| Crystal | Symmetry | Case | Functional | Remark | Result |
|---|---|---|---|---|---|
| triclinic YInSiSnO6 | P-1, #2 | oxygen vacancy (VO) | ML-DD-RSH-CAM | further charges may be stable | trap level E_t − E_v (+1/0) 2.02 eV |
| Pm-3m TbHg(100) on P21/c La2Si2O7(001) | - | - | ML-r²SCAN+rVV10 | this method failed a lab check | work of separation (WoS) 1.74 J m⁻² |
| orthorhombic MnTaRu | Fmmm, #69 | - | ML-DFT-r2SCAN | - | incompressibility 201 GPa |
| triclinic La2Si2O7 | P-1, #2 | - | ML-DFT-r2SCAN | - | effective mass of electrons 23.9 mₑ |